According to ML-r2SCAN meta-GGA, scheelite YPO<sub>4</sub> has a conduction-band effective mass of 4.1 m₀. According to ML-r2SCAN meta-GGA, U<sub>3</sub>PbRb<sub>4</sub>O<sub>12</sub> (space group Im-3m, no. 229) has a conduction-band effective mass of 18.7 m₀. According to ML-r2SCAN+rVV10, K<sub>6</sub>O<sub>2</sub>Se (space group P-31m, no. 162) has a conduction-band effective mass of 0.38 m₀. At the ML-r2SCAN+rVV10 level, ZnSi<sub>15</sub>SbH<sub>24</sub>Cl<sub>19</sub> (space group I-4, no. 82) shows a conduction-band effective mass of 2.06 m₀. According to ML-r2SCAN+rVV10, BaSbSe<sub>2</sub>Cl (space group P4/nmm, no. 129) has a conduction-band effective mass of 0.140 m₀. According to ML-r2SCAN+rVV10, LiCa4InSbCl7 (space group P1, no. 1) has a conduction-band effective mass of 0.89 m₀. According to ML-r2SCAN meta-GGA, GaInLaF<sub>6</sub> (space group P3m1, no. 156) has a conduction-band effective mass of 1.69 m₀. According to ML-r2SCAN meta-GGA, Li5Ti2Sn2P3O18 (space group R-3c) has a conduction-band effective mass of 8.4 m₀. According to ML-r2SCAN+rVV10, Sb<sub>9</sub>H<sub>8</sub>S<sub>3</sub>O<sub>17</sub>F<sub>9</sub> (space group P-1, no. 2) has a conduction-band effective mass of 2.45 m₀. According to ML-r2SCAN meta-GGA, Al<sub>2</sub>Ba<sub>2</sub>NaH<sub>11</sub> (space group I4/mmm, no. 139) has a conduction-band effective mass of 0.52 m₀. According to ML-r2SCAN+rVV10, C<sub>2</sub>H<sub>6</sub>MnO<sub>6</sub>P<sub>2</sub> (space group P-1, no. 2) has a conduction-band effective mass of 1.12 m₀. According to ML-r2SCAN+rVV10, ScYH<sub>2</sub>I<sub>4</sub> (space group P-6m2, no. 187) has a conduction-band effective mass of 1.95 m₀. According to ML-HSE06 with spin–orbit coupling, Cu<sub>2</sub>CsAsSe<sub>4</sub> (space group I-42m, no. 121) has a conduction-band effective mass of 0.41 m₀. According to ML-r2SCAN+U, MoLaSr<sub>4</sub>O<sub>8</sub> (space group P2/m, no. 10) has a conduction-band effective mass of 1.61 m₀. At the ML-r2SCAN meta-GGA level, In<sub>2</sub>CoS<sub>4</sub> (space group C2/c, no. 15) shows a conduction-band effective mass of 2.49 m₀. At the ML-r2SCAN meta-GGA level, AlBaH<sub>4</sub>F (space group C2, no. 5) shows a conduction-band effective mass of 0.72 m₀. At the ML-r2SCAN+U level, C3H7CoNO7 (space group P212121, no. 19) shows a conduction-band effective mass of 21.7 m₀. According to ML-r2SCAN meta-GGA, ScZn<sub>6</sub>NaO<sub>8</sub> (space group P4/mmm, no. 123) has a conduction-band effective mass of 0.29 m₀. At the ML-r2SCAN+U level, MoSn<sub>2</sub>Ba<sub>3</sub>O<sub>9</sub> (space group P6<sub>3</sub>/mmc, no. 194) shows a conduction-band effective mass of 5.0 m₀. According to ML-r2SCAN meta-GGA, Cs<sub>3</sub>K<sub>2</sub>IO<sub>6</sub> (space group C2/m, no. 12) has a conduction-band effective mass of 0.52 m₀. At the ML-r2SCAN+U level, Mo<sub>2</sub>CrP<sub>3</sub>O<sub>12</sub> (space group R-3c, no. 167) shows a conduction-band effective mass of 11.4 m₀. At the ML-r2SCAN+rVV10 level, C10H8CdCl2I2N2 (space group P21/c) shows a conduction-band effective mass of 5.7 m₀. According to ML-r2SCAN meta-GGA, C<sub>12</sub>H<sub>11</sub>N<sub>3</sub>O<sub>5</sub> (space group P2<sub>1</sub>, no. 4) has a conduction-band effective mass of 10.4 m₀. According to ML-r2SCAN meta-GGA, Ti<sub>2</sub>SrF<sub>10</sub> (space group C2/c, no. 15) has a conduction-band effective mass of 7.6 m₀. According to ML-r2SCAN+rVV10, Ni<sub>2</sub>Bi<sub>2</sub>S<sub>5</sub> (space group P4<sub>2</sub>/m, no. 84) has a conduction-band effective mass of 0.67 m₀. According to ML-r2SCAN meta-GGA, Li2AgZnF6 (space group I4/mmm) has a conduction-band effective mass of 7.4 m₀. At the ML-r2SCAN+rVV10 level, C<sub>11</sub>H<sub>14</sub>N<sub>2</sub>O<sub>4</sub> (space group P2<sub>1</sub>, no. 4) shows a conduction-band effective mass of 7.6 m₀. According to ML-r2SCAN+rVV10, LiSH·H2O (space group C2/m) has a conduction-band effective mass of 0.53 m₀. According to ML-r2SCAN meta-GGA, GdTlRb<sub>2</sub>O<sub>4</sub> (space group R3m, no. 160) has a conduction-band effective mass of 0.44 m₀. At the ML-r2SCAN meta-GGA level, Co<sub>2</sub>Te<sub>3</sub>O<sub>8</sub> (space group C2/c, no. 15) shows a conduction-band effective mass of 2.8 m₀. At the ML-r2SCAN+rVV10 level, KNa7Cd4S8 (space group P3m1) shows a conduction-band effective mass of 0.267 m₀. At the ML-r2SCAN+rVV10 level, ZnCa<sub>2</sub>P<sub>2</sub> (space group Cmc2<sub>1</sub>, no. 36) shows a conduction-band effective mass of 0.40 m₀.